Approximate values: calculated results with some random noise added.

When the Mg–H complex (Mg_Si–H_i) in 4H-SiC is treated with approximate r2SCAN, the ε(−1/0) − Ev is about 0.70 eV.
In the case of O in place of As or P at the interface of In0.5Ga0.5As on InP(001) (1.43×10¹⁴ per cm²), the energy for P-site substitution in the second InP atomic layer with respect to the main interfacial site from approximate HSE06 is -0.03 eV.
Entry for a Ti2N contact to SiGe(110) (remark: this method failed its lab check): approximate r2SCAN with HSE06 band edges n-type barrier height = about 0.71 eV.
[approximate r2SCAN] The impurity transfer energy from bulk GaAs to bulk AlAs for Cd_Al or Cd_Ga at the AlAs/GaAs(001) interface (1.56×10¹⁴ cm⁻²) is about 0.1 eV.
We consider the Ge–O complex (Ge_Si–O_i) in beta-Si3N4, for which the approximate HSE06 metastable ε(−1/0) − Ev is about 2.4 eV.
The short answer is that the approximate r2SCAN activation energy for diffusion for the Ni–vacancy pair moving on the Ru sublattice in Ru is about 5.08 eV.
The approximate r2SCAN number for the interfacial segregation energy relative to bulk GaAs of Mn_Ga or Mn_In at the In0.25Ga0.75As/GaAs(001) interface (1.56×10¹⁴ cm⁻²) is -0.2 eV.
